Rough figures, taken from calculations and perturbed at random

4H-SiC, P–C complex (P_Si–C_i) by approximate HSE06 -> pair binding energy (> 0 is attractive) for P_Si (q = +1) + C_i (q = +2) → (P_Si–C_i) (q = +3) -1.14 eV
alpha-Al2O3, C–Cl complex (CO–ClO) by approximate HSE06 -> pair binding energy (> 0 is attractive) for C_O (q = 0) + Cl_O (q = +1) → (C_O–Cl_O) (q = +1) 0.68 eV
β-Ga2O3, vacancy–H complex (Vac_O–H_i) by approximate HSE06 -> pair binding energy (> 0 is attractive) for Vac_O (q = +2) + H_i (q = +1) → (Vac_O–H_i) (q = +3) -0.5 eV
HfSiO4 (space group I41/amd), Al on Si's site next to P on Si's site by approximate HSE06 (remark: Al_Si–P_Si(-4) has rearranged away from the named sites; some electrons of Al_Si–P_Si(-4) may be the host's own; some electrons of P_Si(-3) may be the host's own) -> pair binding energy (> 0 is attractive) for Al_Si (q = -1) + P_Si (q = -3) → (Al_Si–P_Si) (q = -4) -0.73 eV
HfZrO4 (space group Pc), C on O's site next to W on Hf's site, an ordered alloy by approximate HSE06 (remark: the host may rearrange around C_O–W_Hf(+8); C_O–W_Hf(+8) may not be converged; the host may rearrange around C_O(+6); C_O(+6) may not be converged) -> pair binding energy (> 0 is attractive) for C_O (q = +6) + W_Hf (q = +2) → (C_O–W_Hf) (q = +8) -0.99 eV
cubic BAs, vacancy–H complex (Vac_B–H_i) by approximate HSE06 -> pair binding energy (> 0 is attractive) for Fermi level at the conduction band minimum 1.83 eV
zinc-blende SiGe (space group F-43m), vacancy of Ge next to a vacancy of Si, an ordered alloy by approximate HSE06 (remark: v_Ge–v_Si(0) can rearrange into a lower defect; v_Ge–v_Si can rearrange into a lower defect; v_Ge(0) can rearrange into a lower defect) -> pair binding energy (> 0 is attractive) for neutral defects 1.63 eV
GaP, S–S complex (SP–SP) by approximate HSE06 (remark: the host may rearrange around S_P–S_P(0)) -> pair binding energy (> 0 is attractive) for neutral defects 1.32 eV
monoclinic HfO2 (space group P21/c), Y on Hf's site next to Y on Hf's site by approximate HSE06 -> pair binding energy (> 0 is attractive) for Fermi level at the conduction band minimum -0.11 eV
quartz (SiO2) (space group P3221), Sn–F complex (Sn_Si–F_i) by approximate HSE06 (remark: Sn_Si–F_i(+1) can rearrange into a lower defect; Sn_Si–F_i can rearrange into a lower defect; the host may rearrange around Sn_Si–F_i(+1); F_i(+1) can rearrange into a lower defect; F_i can rearrange into a lower defect) -> pair binding energy (> 0 is attractive) for Sn_Si (q = 0) + F_i (q = +1) → (Sn_Si–F_i) (q = +1) 0.68 eV
2H-WS2 (space group P63/mmc), C–vacancy complex (CS–VW) by approximate HSE06 -> pair binding energy (> 0 is attractive) for C_S (q = -1) + Vac_W (q = -1) → (C_S–Vac_W) (q = -2) 0.52 eV
GaN, F–vacancy complex (FN–VGa) by approximate HSE06 -> pair binding energy (> 0 is attractive) for F_N (q = +2) + Vac_Ga (q = 0) → (F_N–Vac_Ga) (q = +2) 2.17 eV